Within ML-HSE06 with spin–orbit coupling, the interface of AlP$_{0.5625}$As$_{0.4375}$ with Al$_{0.5}$In$_{0.5}$P on a (110) InP substrate (remark: this method failed a lab check) is found to have a conduction band offset of In$_{0.5}$Al$_{0.5}$P with respect to AlAs$_{0.4375}$P$_{0.5625}$ of 0.17 eV.